Machine-learning estimates, not calculations

At the ML-predicted r2SCAN+rVV10 level, P4/mmm CuAu(101) on Aea2 Si2CN4(100) (remark: this method failed a lab check: work of separation) shows a work of interfacial separation of 1.26 J m-2.

At the ML-predicted r2SCAN+rVV10 level, Fm-3m CaSe(100) on P-4m2 AlInP2(001) [zincblende (100)] shows a work of interfacial separation of 0.86 J m-2.

According to ML-predicted r2SCAN+rVV10, AlInN₂(100) [wurtzite (11-20)]/calcium cyanamide (01-12) has a work of interfacial separation of 0.97 J m-2.

At the ML-predicted r2SCAN+rVV10 level, TiIr₃(111)/Pt₃Ge(101) shows a work of interfacial separation of 4.69 J m-2.

According to ML-predicted r2SCAN+rVV10, magnesium(0001)/VIr₃(100) has a work of interfacial separation of 3.81 J m-2.

According to ML-predicted r2SCAN+rVV10, thallium bromide (110)/indium monosulfide (010) has a work of interfacial separation of 0.47 J m-2.

At the ML-predicted r2SCAN+rVV10 level, I4/mmm TiGa3(001) on P4/mmm CoPt(101) shows a work of interfacial separation of 4.15 J m-2.

At the ML-predicted r2SCAN+rVV10 level, SrBiO₃(010)/rhodium(III) sulfide (001) shows a work of interfacial separation of 1.56 J m-2.

At the ML-predicted r2SCAN+rVV10 level, Fm-3m VH2(111) on Fd-3m Si(100) (remark: this method failed a lab check: work of separation) shows a work of interfacial separation of 1.55 J m-2.

At the ML-predicted r2SCAN+rVV10 level, ThRh₃(100)/Ba₅Sb₄(100) (remark: this method failed a lab check: work of separation) shows a work of interfacial separation of 2.85 J m-2.

According to ML-predicted r2SCAN+rVV10, Nb₃S₄(11-20)/Co₂FeAl(111) has a work of interfacial separation of 2.2 J m-2.

According to ML-predicted r2SCAN+rVV10, Fm-3m Au(110) on Fddd Sc2Te3(001) (remark: this method failed a lab check: work of separation) has a work of interfacial separation of 1.24 J m-2.

At the ML-predicted r2SCAN+rVV10 level, sodium(100)/V₃B₂(201) shows a work of interfacial separation of 1.24 J m-2.

At the ML-predicted r2SCAN+rVV10 level, R-3m MoB2(10-11) on R-3m KBiS2(11-20) (remark: this method failed a lab check: work of separation) shows a work of interfacial separation of 1.72 J m-2.

At the ML-predicted r2SCAN+rVV10 level, SrSn₂As₂(0001)/tetragonal barium titanate (110) (remark: this method failed a lab check: work of separation) shows a work of interfacial separation of 0.37 J m-2.

At the ML-predicted r2SCAN+rVV10 level, silica(101) (P4₁2₁2)/potassium phosphide (0001) shows a work of interfacial separation of 2.02 J m-2.